Machine-learning estimates, not calculations

| Compound | Functional | Remark | Result |
|---|---|---|---|
| rhombohedral Ni3Se2(01-12) on a tetragonal Bi2O2Se(103) substrate | estimated r²SCAN+rVV10 | this method failed a lab check: work of separation | interface separation energy 0.5 J/m² |
| TiAl(101) on CaO(110) (rock salt structure) | estimated r²SCAN+rVV10 | this method failed a lab check: a work of adhesion's change between two substrates | work of interfacial separation per unit area 2.26 J/m² |